- Ba6SrHf(BO3)6 [Cmc21], temperature: 300: ML-r2SCAN meta-GGA direction-averaged phonon thermal conductivity of the isotopically pure crystal at 300 K from the Boltzmann transport equation with r2SCAN 1.08 W/m·K
- MgSe [Fm-3m], Br on Se's site, in the growth that favours it most: ML-r2SCAN with HSE06 band edges (remark: further charges may be stable) defect formation energy E^f for a mid-gap Fermi level -0.62 eV
- Y4MnNi7Rh12 [R3]: ML-r2SCAN meta-GGA plasma energy 2.86 eV
- BaHgSnTe4 [P4/nbm], Te and Ba on each other's sites, charge: 0: ML-r2SCAN+rVV10 energy cost of swapping two nearby atoms 2.98 eV
- barium germanate (001) deposited on germanium(100): ML-r2SCAN+rVV10 (remark: this method failed a lab check) ideal work of separation (W$_{sep}$) 0.78 J m⁻²
- tetragonal CaZnPF [P4/nmm, tetragonal], $\mathrm{V_{F}}$ center: ML-r2SCAN with HSE06 band edges (remark: further charges may be stable) (+1/0) thermodynamic transition level above the valence band edge 1.77 eV
- amorphous Ge25Sb35Se40: ML-r2SCAN+rVV10 (remark: a learned potential made the glass) mass density (ρ) 5.26 g/cm^3
- rhodium(001)/Ca-terminated orthorhombic perovskite-type calcium titanate (010): ML-r2SCAN+rVV10 (remark: this method failed a lab check) separation work 1.36 J m⁻²
- Y2Mg2O5 [C2/c], (001) surface, from the bulk band edges: ML-HSE06 hybrid DFT valence band maximum below the vacuum level 6.41 eV
- rhombohedral KYS$_{2}$ [R$\bar{3}$m, rhombohedral], $\mathrm{V_{K}}$ center, Δμ at the growth limit of lowest defect ΔH$_{f}$: ML-r2SCAN+rVV10 with HSE06 band edges (remark: further charges may be stable) defect formation energy E^f for a mid-gap Fermi level 0.18 eV
- double-layer Sr$_{2}$In$_{2}$Se$_{5}$: ML-r2SCAN+rVV10 (remark: this method failed a lab check) work of adhesion (W$_{ad}$) 0.286 J m⁻²
- monoclinic Ba$_{4}$EuTaAl$_{6}$O$_{17}$ [P2/m, monoclinic]: ML-r2SCAN meta-GGA E$_{f}$ -3.32 eV atom⁻¹
- amorphous MgO–ZnO–TiO$_{2}$ (52 mol% MgO, 40 mol% ZnO, 8 mol% TiO$_{2}$): ML-r2SCAN with HSE06's shift (remark: a learned potential made the glass; this method failed a lab check) estimated Tauc gap 3.47 eV
- lead/zinc oxide (000$\bar{1}$) Schottky contact: ML-r2SCAN with HSE06 band edges (remark: this method failed a lab check) n-type barrier height 0.55 eV
- InGaP (In fraction 0.75)/Hg$_{0.375}$Cd$_{0.625}$S$_{0.625}$Se$_{0.0625}$Te$_{0.3125}$ heterojunction, (001) orientation, at the in-plane lattice constant of GaSb: ML-HSE06 with spin–orbit coupling (remark: this method failed a lab check) conduction band lineup (second layer measured from the first layer) -0.38 eV
- Ca in Cu at 700 K: ML-r2SCAN meta-GGA Gibbs free energy of grain boundary segregation -1.35 eV